formula  space group  theory  C$_{11}$ [GPa]
LaYRh  No. 14  ML-r²SCAN  71
WO$_3$N$_2$Cu$_4$  No. 154  ML-r2SCAN+U+rVV10  147
LaPd$_4$Si$_8$  No. 139  ML-r²SCAN  201
SrV(PO$_4$)$_2$  No. 148  ML-r2SCAN+U  165
Ca2ZnCr3Pd6  F-43m  ML-r²SCAN  135
Ba$_5$Au$_2$Se$_2$  No. 12  ML-r2SCAN+rVV10  40
Cd$_6$Ga$_2$Ag$_2$AsS$_{12}$  No. 6  ML-r2SCAN+rVV10  80
Sc2CrVS6  R3  ML-PBEsol+U  147
CaIn$_2$P$_2$  No. 4  ML-r²SCAN  103
Hf$_3$Sc$_2$Ti$_{11}$Se$_4$  No. 139  ML-r2SCAN+rVV10  182
CaPdPt$_2$  No. 7  ML-r²SCAN  215
Ta3Al3Zn2W68  P4/mmm  ML-r²SCAN  511
Sc2AlMn  P2  ML-r²SCAN  132
YPtAl  No. 194  ML-r²SCAN  184
Na2Ta4O11  R-3c  ML-r²SCAN  244
Ag10Ir7Pd7Rh14  P-4m2  ML-r²SCAN  346
Al2MnO5  C2/c  ML-r2SCAN+U  436
Zn$_2$InTe$_2$Ba  No. 9  ML-r2SCAN+rVV10  61
SrW$_2$Al  No. 62  ML-r²SCAN  161
Al$_5$Co$_6$Ir$_{18}$  No. 84  ML-r²SCAN  441
Cu2HfS4  Imma  ML-r²SCAN  133
ScPd$_2$Ni$_5$  No. 69  ML-r²SCAN  258
Hg2CdSb2  Ibam  ML-r2SCAN+rVV10  62
Zn3Ni3Ge2P6Se5S18  P1  ML-r2SCAN+rVV10  71